# Neural-network predictions for possibly hypothetical materials

When orthorhombic Pd5Al6 (space group Immm) is calculated with ML-DFT-r2SCAN, the ρλ is 13.3 ×10⁻¹⁶ Ω m².
We ran ML-DFT-r2SCAN on monoclinic SrCeMg11 (space group C2/m) and found that its resistivity–mean free path product along the best axis is 18.8 ×10⁻¹⁶ Ω m².
When monoclinic YScGaAlO6 (space group P21) is calculated with ML-DFT-r2SCAN, the cohesive energy is 6.46 eV atom⁻¹.
When monoclinic La2In3Ge2 (space group C2/m) is calculated with ML-DFT-r2SCAN, the universal elastic anisotropy index is 0.33.